Estimated by a model fitted to DFT

We ran surrogate r2SCAN+rVV10 on monoclinic Co2Al9(101) deposited on hexagonal Ta3AlC2(0001) and found that its interface separation energy is 4.5 J/m2.
When rhombohedral Ni3C(10-14) deposited on rock-salt NdTe(100) is calculated with surrogate r2SCAN+rVV10, the interface separation energy is 2.5 J/m2.
We ran surrogate r2SCAN+rVV10 on Cmcm ScGe(010) on R-3 BiI3(0001) (remark: this method failed a lab check: work of separation) and found that its interface separation energy is 0.7 J/m2.
When Fd-3m LaRu2(110) on Fm-3m PbSe(110) is calculated with surrogate r2SCAN+rVV10 (remark: this method failed a lab check: work of separation), the interface separation energy is 1.9 J/m2.
We ran surrogate r2SCAN+rVV10 on tetragonal TiH2(101) deposited on tetragonal Sr2TiO4(001) (remark: this method failed a lab check: work of separation) and found that its interface separation energy is 0.9 J/m2.
We ran surrogate r2SCAN+rVV10 on cubic Ge(110) deposited on hexagonal ZnO(11-20) and found that its interface separation energy is 1.6 J/m2.
When delafossite PtCoO2(01-12) deposited on β′-TaRu(101) is calculated with surrogate r2SCAN+rVV10, the interface separation energy is 3.7 J/m2.
We ran surrogate r2SCAN+rVV10 on Pmmn Ag3Sn(100) on Pm-3m YZn(100) and found that its interface separation energy is 2.3 J/m2.
When delafossite PtCoO2(01-12) deposited on orthorhombic Mo2C(101) is calculated with surrogate r2SCAN+rVV10, the interface separation energy is 3.1 J/m2.
We ran surrogate r2SCAN+rVV10 on I4/mmm WSi2(110) on P63/mcm Hf5Si3(0001) and found that its interface separation energy is 3.8 J/m2.
When trigonal TiSe2(0001) deposited on rhombohedral SnSb2Te4(0001) is calculated with surrogate r2SCAN+rVV10 (remark: this method failed a lab check: work of separation), the interface separation energy is 0.3 J/m2.
When P4/mmm TaRu(110) on Pm-3m BaSnO3(110) is calculated with surrogate r2SCAN+rVV10 (remark: this method failed a lab check: work of separation), the interface separation energy is 3 J/m2.